{"formula": "AlAs0.6875Sb0.3125/In0.25Ga0.75As on InP(001)", "xc": "ML-HSE06 with spin–orbit coupling", "remark": "this method failed a lab check", "barrier height for electrons going from AlAs0.6875Sb0.3125 to In0.25Ga0.75As [eV]": -0.69}
{"formula": "interface of AlSb with In0.5Al0.5P0.3125Sb0.6875 grown on GaAs0.625Sb0.375(001)", "xc": "ML-HSE06 with spin–orbit coupling", "remark": "this method failed a lab check", "barrier height for electrons going from AlSb to In0.5Al0.5P0.3125Sb0.6875 [eV]": 0.00}
{"formula": "Zn0.3125Cd0.6875Se0.875Te0.125/In0.625Al0.3125Ga0.0625As on GaAs(001)", "xc": "ML-HSE06 with spin–orbit coupling", "remark": "this method failed a lab check", "barrier height for electrons going from Zn0.3125Cd0.6875Se0.875Te0.125 to In0.625Al0.3125Ga0.0625As [eV]": 0.26}
{"formula": "interface of InAlAs (31.25% In) with In0.625Al0.3125Ga0.0625As grown on GaAs0.125Sb0.875(001)", "xc": "ML-HSE06 with spin–orbit coupling", "remark": "this method failed a lab check", "barrier height for electrons going from In0.3125Al0.6875As to In0.625Al0.3125Ga0.0625As [eV]": -0.48}
{"formula": "interface of In0.5625Al0.1875Ga0.25As0.8125P0.1875 with In0.5Al0.5As0.9375P0.0625 grown on InAs0.25P0.75(001)", "xc": "ML-HSE06 with spin–orbit coupling", "remark": "this method failed a lab check", "barrier height for electrons going from In0.5625Al0.1875Ga0.25As0.8125P0.1875 to In0.5Al0.5As0.9375P0.0625 [eV]": 0.31}
{"formula": "interface of HgCdS (43.75% Hg) with InGaSb (12.5% In) grown on Zn0.575Cd0.425Se(001)", "xc": "ML-HSE06 with spin–orbit coupling", "remark": "this method failed a lab check", "barrier height for electrons going from Hg0.4375Cd0.5625S to In0.125Ga0.875Sb [eV]": 1.02}
{"formula": "interface of GaAsP (12.5% P) with Al0.25Ga0.75P0.5Sb0.5 grown on GaAs(001)", "xc": "ML-HSE06 with spin–orbit coupling", "remark": "this method failed a lab check", "barrier height for electrons going from GaAs0.875P0.125 to Al0.25Ga0.75P0.5Sb0.5 [eV]": 0.19}
{"formula": "interface of InGaAs (12.5% In) with MgS grown on GaAs0.9375P0.0625(001)", "xc": "ML-HSE06 with spin–orbit coupling", "remark": "this method failed a lab check", "barrier height for electrons going from In0.125Ga0.875As to MgS [eV]": 0.69}
{"formula": "interface of In0.8125Ga0.1875As0.8125P0.1875 with ZnSTe (68.75% Te) grown on GaAs(001)", "xc": "ML-HSE06 with spin–orbit coupling", "remark": "this method failed a lab check", "barrier height for electrons going from In0.8125Ga0.1875As0.8125P0.1875 to ZnS0.3125Te0.6875 [eV]": 0.95}
{"formula": "In0.375Ga0.625As0.125Sb0.875/In0.4375Al0.5625As0.875Sb0.125 on InP(001)", "xc": "ML-HSE06 with spin–orbit coupling", "remark": "this method failed a lab check", "barrier height for electrons going from In0.375Ga0.625As0.125Sb0.875 to In0.4375Al0.5625As0.875Sb0.125 [eV]": -0.04}
{"formula": "interface of In0.5625Ga0.4375As0.875P0.125 with In0.6875Ga0.3125As0.625Sb0.375 grown on InP(001)", "xc": "ML-HSE06 with spin–orbit coupling", "remark": "this method failed a lab check", "barrier height for electrons going from In0.5625Ga0.4375As0.875P0.125 to In0.6875Ga0.3125As0.625Sb0.375 [eV]": 0.05}
{"formula": "interface of InAlAs (25% In) with In0.4375Ga0.5625As0.25P0.75 grown on GaAs(001)", "xc": "ML-HSE06 with spin–orbit coupling", "remark": "this method failed a lab check", "barrier height for electrons going from In0.25Al0.75As to In0.4375Ga0.5625As0.25P0.75 [eV]": -0.14}